Estimates, from a fitted model

Columns: ML-estimated atomic volume [Å³]; ML-estimated room-temperature thermal conductivity [W/(m K)]; ML-estimated enthalpy of formation [eV/atom]; ML-estimated temperature of fusion [K]; ML-estimated thermal expansion coefficient α [10⁻⁶/K]
Mg$_2$HN = 11.4, 8.3, -0.67, 1500, 15
GaH$_{12}$Br$_4$NF$_4$ = 14.1, 0.80, -0.99, 320, 35
SbCs$_4$AgGe$_2$Se$_8$ = 34, 0.353, -0.82, 910, 26
CoH (P6$_3$mc, hexagonal) = 6.6, 37.2, 0.01, 1100, 14
RbLiZnO$_2$ = 14.0, 2.67, -1.80, 1300, 19
Dy$_2$O$_2$TiN$_2$ = 12.9, 3.43, -2.74, 2100, 9
K$_4$BaMo$_3$O$_{12}$ = 17.5, 1.59, -2.35, 1200, 28
TeWBr$_4$NF$_5$ = 23, 0.70, -1.32, 430, 27
BiH$_3$CCrO$_7$ (P4$_1$, tetragonal) = 10.7, 1.06, -1.42, 880, 18
LaBaAl$_3$O$_7$ (P2$_1$, monoclinic) = 14.2, 1.91, -3.53, 2100, 7.9
Sr2Pd2Au = 24, 39.7, -0.67, 1300, 17
KY$_3$ScAgO$_7$ = 14.5, 1.66, -3.22, 1900, 10
SrZn(SO$_3$)$_2$ = 14.4, 1.65, -2.00, 1000, 16
BaAlSi$_4$As$_5$O$_3$ = 21, 2.29, -1.22, 1400, 8.0
BaZnGaCl7 = 27, 0.72, -1.91, 730, 23
CdNbH6NO5 = 9.8, 0.92, -1.31, 760, 17